According to ML-DFT (r2SCAN), SrNbVO6 [C2, monoclinic] (at T = 300 K) has a lattice thermal conductivity κl in the absence of isotopic disorder of 2.44 W/mK.
According to ML-r2SCAN+U, RbCrAs2O7 [P2_1/c, monoclinic] has a bulk modulus B0 of 63 GPa.
At the ML-DFT (r2SCAN) level, the (01-1) cadmium pyrotantalate surface [P-1, triclinic] shows an ionization potential of 7.16 eV.
According to ML-DFT (PBEsol), Hf5Co4 [P41212] has an elastic shear modulus of 45.4 GPa.
At the ML-r2SCAN+rVV10 level, the (110) surface of InGa3As4 [P-43m] shows a surface energy σ of 0.77 J m-2.
According to ML-DFT (r2SCAN), Y and Mo on each other's sites in Y2MoO6 [Pca21] (charge: 0) has an energy required to interchange two atoms on nearby lattice sites of 2.77 eV.
According to ML-r2SCAN with hybrid band edges, an a-Ti0.6Zr0.4O2 gate dielectric on ML MoS2 (remark: a learned potential made the glass; this method failed a lab check) has a conduction band offset (Ti0.6Zr0.4O2 relative to MoS2) of 0.85 eV.
According to ML-hybrid DFT (HSE06), a substitutional sulfur impurity at the phosphorus site (S_P) in ZnOP14 [Pnma, orthorhombic] (remark: further charges may be stable) has a donor level (+/0) above Ev of 1.55 eV.
According to an ML model of the study of adsorption in HSE06 (starting from r2SCAN's structures), the (20-1) surface of SiTe2 [C2/m] has a HSE06-calculated oxygen adsorption energy ΔE_O of 1.20 eV.
According to ML-r2SCAN with hybrid band edges, an a-Y0.5Hf0.5O1.5N0.17 gate dielectric on 4H-SiC (remark: a learned potential made the glass; this method failed a lab check) has a conduction band offset (Y0.5Hf0.5O1.5N0.17 relative to 4H-SiC) of 0.34 eV.
At the ML-DFT (r2SCAN) level, the (010) InTi3N5 surface [P-1, triclinic] shows an ionization potential of 4.95 eV.
According to ML-r2SCAN+rVV10, amorphous Si75W25 oxide (remark: a learned potential made the glass) has a formation energy of -2.70 eV per atom.